Within ML-r2SCAN+U+rVV10, the (100) facet of MnLiK2O4 in C2/m is found to have a surface formation energy of 0.51 J/m2. ordered Cu2Cd0.5Zn0.5SnS4 in P-42m was studied in ML-r2SCAN+rVV10, where its effective hole mass equals 0.89 m_0. amorphous Fe59B30Ta11 was studied in ML-r²SCAN (remark: a learned potential made the glass; the modulus is about 15% above a fully relaxed glass's), where its Young's modulus E equals 202 GPa. Within ML-r²SCAN, the (21-30) facet of ScO3H3 in P63/m is found to have a surface formation energy of 0.37 J/m2. Within ML-r²SCAN, Cu2PtSc8 in C2/m is found to have an unscreened plasma frequency of 1.55 eV. amorphous SiO2/HfO2 with an oxide layer of Be was studied in ML-r²SCAN (remark: a learned potential made the glass; this method failed a lab check; the HfO2 is largely crystalline), where its shift in threshold voltage equals 0.054 V. Within ML-r2SCAN+rVV10 with HSE06 band edges, the Li3As(0001) (P63/mmc)/ZnS(110) (F-43m) interface is found to have a valence band offset (Li3As relative to ZnS) of 1.92 eV. the Al0.875Ga0.125As0.625Sb0.375/Hg0.375Cd0.625S0.0625Se0.9375 heterojunction, coherently strained to (001)-oriented Al0.875Ga0.125Sb was studied in ML-HSE06 + SOC (remark: this method failed a lab check), where its valence band offset (Al0.875Ga0.125As0.625Sb0.375 relative to Hg0.375Cd0.625S0.0625Se0.9375) equals 0.66 eV. Within ML-r²SCAN, the interface between Pb3Sc and amorphous Al2O3, with 7 O/nm² at the interface (remark: a learned potential made the glass) is found to have a W_sep (unrelaxed) of 3.07 J/m2. ScRh3 on InAlP2(001) was studied in ML-r2SCAN with HSE06 band edges (remark: this method failed a lab check), where its barrier height ΦBn equals 0.94 eV. Within ML-r2SCAN+U, the (11-26) facet of AlFeLa2O6 in R-3 is found to have a surface formation energy of 1.48 J/m2. Si17H12F4S in P-1 was studied in ML-r2SCAN+rVV10, where its electron band mass equals 1.09 m_0.